a-Y0.7Ti0.3O1.65 in contact with Si was studied in ML-r²SCAN with hybrid band edges (remark: a learned potential made the glass; this method failed a lab check), where its electron barrier equals 1.26 eV.
Within ML-r²SCAN with hybrid band edges, amorphous Lu0.8Ti0.2O1.6 on monolayer WS2 (remark: a learned potential made the glass; this method failed a lab check) is found to have an electron barrier of 2.50 eV.
Within ML-r²SCAN with hybrid band edges, a-Hf0.8Sr0.2O1.31N0.33 in contact with GaN (remark: a learned potential made the glass; this method failed a lab check) is found to have an electron barrier of 1.62 eV.
Within ML-r²SCAN with hybrid band edges, amorphous B0.6Pr0.4O1.5 on GaN (remark: a learned potential made the glass; this method failed a lab check; 4f levels left out) is found to have an electron barrier of 2.86 eV.